Surrogate-model predictions

Q: What does ML-predicted r2SCAN+rVV10 give for Ni(001) bonded to B-terminated VB2(0001) (remark: this method has passed no lab check, and failed one on pairs that react)?
A: The work of interfacial separation per unit area is 5.17 J m-2.

Task: estimate the ML-predicted r2SCAN+rVV10 result for rhombohedral RbLuSe2(10-14) with a trigonal Ta2C(10-10) overlayer (remark: this method failed a lab check: work of separation).
Answer: interface separation energy 1.35 J m-2

Q: What does ML-predicted r2SCAN+rVV10 give for cubic YbHg(100) with a rhombohedral HgIn(01-12) overlayer?
A: The interface separation energy is 2.14 J m-2.

Q: What does ML-predicted r2SCAN+rVV10 give for Cd(0001) bonded to Sr-terminated SrZrO3(101) (remark: this method failed a lab check: a work of adhesion's change between two substrates)?
A: The work of interfacial separation per unit area is 0.67 J m-2.

Task: estimate the ML-predicted r2SCAN+rVV10 result for orthorhombic Ga(001) with a cubic ScS(100) overlayer.
Answer: interface separation energy 1.13 J m-2

Q: What does ML-predicted r2SCAN+rVV10 give for cubic YPtSb(110) with a tetragonal NbAs(001) overlayer (remark: this method failed a lab check: work of separation)?
A: The interface separation energy is 3.03 J m-2.

Task: estimate the ML-predicted r2SCAN+rVV10 result for orthorhombic SrIn2O4(100) with a hexagonal Zr(0001) overlayer (remark: this method failed a lab check: work of separation).
Answer: interface separation energy 4.34 J m-2

Task: estimate the ML-predicted r2SCAN+rVV10 result for hexagonal Hf5Al3N(0001) with an orthorhombic CaAg(010) overlayer.
Answer: interface separation energy 1.87 J m-2

Q: What does ML-predicted r2SCAN+rVV10 give for cubic HfMo2(110) with a cubic ScS(100) overlayer?
A: The interface separation energy is 2.33 J m-2.

Q: What does ML-predicted r2SCAN+rVV10 give for orthorhombic TaB(001) with a tetragonal IrO2(101) overlayer?
A: The interface separation energy is 4.31 J m-2.

Task: estimate the ML-predicted r2SCAN+rVV10 result for Cu(001) bonded to OsO2(101) (remark: this method has passed no lab check, and failed one on pairs that react).
Answer: work of interfacial separation per unit area 1.99 J m-2

Q: What does ML-predicted r2SCAN+rVV10 give for rhombohedral KDyS2(0001) with an orthorhombic HfTe5(010) overlayer (remark: this method failed a lab check: work of separation)?
A: The interface separation energy is 0.38 J m-2.

Q: What does ML-predicted r2SCAN+rVV10 give for cubic Na2S(111) with a cubic LaCd(111) overlayer (remark: this method failed a lab check: work of separation)?
A: The interface separation energy is 0.67 J m-2.

Task: estimate the ML-predicted r2SCAN+rVV10 result for tetragonal Hf3Te2(001) with a cubic TaIr3(100) overlayer.
Answer: interface separation energy 1.76 J m-2

Task: estimate the ML-predicted r2SCAN+rVV10 result for Fd-3m YNi2(100) on Ia-3 Sc2O3(100) (remark: this method failed a lab check: work of separation).
Answer: interface separation energy 2.54 J m-2

Task: estimate the ML-predicted r2SCAN+rVV10 result for tetragonal Nb3Si(100) with an orthorhombic TaB(010) overlayer.
Answer: interface separation energy 4.81 J m-2

Task: estimate the ML-predicted r2SCAN+rVV10 result for Pm-3m TmMg(100) on Fm-3m ThN(100).
Answer: interface separation energy 2.63 J m-2

Q: What does ML-predicted r2SCAN+rVV10 give for monoclinic Bi2O3(010) with an orthorhombic ZrSi2(010) overlayer (remark: this method failed a lab check: work of separation)?
A: The interface separation energy is 1.7 J m-2.

Q: What does ML-predicted r2SCAN+rVV10 give for tetragonal CuAu(110) with an orthorhombic Cu3Al(001) overlayer?
A: The interface separation energy is 2.86 J m-2.

Q: What does ML-predicted r2SCAN+rVV10 give for rhombohedral PdCoO2(01-12) with a cubic Rh(110) overlayer?
A: The interface separation energy is 2.66 J m-2.

Task: estimate the ML-predicted r2SCAN+rVV10 result for Tl(0001) bonded to Li2CO3(001) (remark: this method failed a lab check: a work of adhesion's change between two substrates).
Answer: work of interfacial separation per unit area 0.36 J m-2

Task: estimate the ML-predicted r2SCAN+rVV10 result for tetragonal Ga2Te5(100) with a hexagonal Ti2AlC(0001) overlayer (remark: this method failed a lab check: work of separation).
Answer: interface separation energy 2.73 J m-2

Task: estimate the ML-predicted r2SCAN+rVV10 result for rhombohedral KErS2(0001) with a rhombohedral RbDyS2(11-20) overlayer.
Answer: interface separation energy 0.48 J m-2

Task: estimate the ML-predicted r2SCAN+rVV10 result for hexagonal LaZn5(0001) with a cubic Mo3Si(110) overlayer.
Answer: interface separation energy 3.66 J m-2

Q: What does ML-predicted r2SCAN+rVV10 give for Pd(111) bonded to C49-type TiSi2(010) (remark: this method has passed no lab check, and failed one on pairs that react)?
A: The work of interfacial separation per unit area is 4.58 J m-2.

Q: What does ML-predicted r2SCAN+rVV10 give for tetragonal MgF2(100) with a tetragonal CrO2(100) overlayer (remark: this method failed a lab check: work of separation)?
A: The interface separation energy is 1.88 J m-2.

Task: estimate the ML-predicted r2SCAN+rVV10 result for tetragonal Ba3SiO5(001) with a rhombohedral LiPb(10-11) overlayer (remark: this method failed a lab check: work of separation).
Answer: interface separation energy 0.74 J m-2

Task: estimate the ML-predicted r2SCAN+rVV10 result for Pnnm CrB4(100) on P63mc ZnO(11-20) (remark: this method failed a lab check: work of separation).
Answer: interface separation energy 2.8 J m-2

Task: estimate the ML-predicted r2SCAN+rVV10 result for rhombohedral UO2F2(0001) with a hexagonal MoTe2(0001) overlayer.
Answer: interface separation energy 0.19 J m-2

Task: estimate the ML-predicted r2SCAN+rVV10 result for cubic NaH(100) with a hexagonal ZnO(10-10) overlayer.
Answer: interface separation energy 1.09 J m-2

Q: What does ML-predicted r2SCAN+rVV10 give for cubic LaRh2(110) with a tetragonal Cr5B3(101) overlayer?
A: The interface separation energy is 4.36 J m-2.

Q: What does ML-predicted r2SCAN+rVV10 give for C2 Ni5Ge3(110) on Fm-3m ScS(100)?
A: The interface separation energy is 1.85 J m-2.